Ru3Si on amorphous HfO2 by ML-r2SCAN (remark: a learned potential made the glass) => unrelaxed work of separation 1.83 J/m²
Al3Ti on amorphous SiO2 by ML-r2SCAN (remark: a learned potential made the glass) => unrelaxed work of separation 0.80 J/m²
ScTa on amorphous SiO2 by ML-r2SCAN (remark: a learned potential made the glass) => unrelaxed work of separation 3.44 J/m²
crystalline HfTi on amorphous Al2O3 by ML-r2SCAN (remark: a learned potential made the glass) => unrelaxed work of separation 4.25 J/m²
Sb3Sr on amorphous Al2O3 by ML-r2SCAN (remark: a learned potential made the glass) => unrelaxed work of separation 1.05 J/m²
crystalline Mo3YN4 on amorphous HfO2 by ML-r2SCAN (remark: a learned potential made the glass) => unrelaxed work of separation 2.38 J/m²
largely disordered Zr3Rh on top of amorphous Al2O3 by ML-r2SCAN (remark: a learned potential made the glass) => unrelaxed work of separation 3.91 J/m²
BeTi on top of amorphous ZrO2, with 7 O/nm² at the interface by ML-r2SCAN (remark: a learned potential made the glass) => unrelaxed work of separation 3.57 J/m²
V3Bi on amorphous HfO2 by ML-r2SCAN (remark: a learned potential made the glass) => unrelaxed work of separation 0.75 J/m²
RhZr on top of amorphous ZrO2 by ML-r2SCAN (remark: a learned potential made the glass) => unrelaxed work of separation 3.53 J/m²
Ti3Y on top of amorphous SiO2 by ML-r2SCAN (remark: a learned potential made the glass) => unrelaxed work of separation 3.26 J/m²
AlSr on top of amorphous Al2O3 by ML-r2SCAN (remark: a learned potential made the glass) => unrelaxed work of separation 1.93 J/m²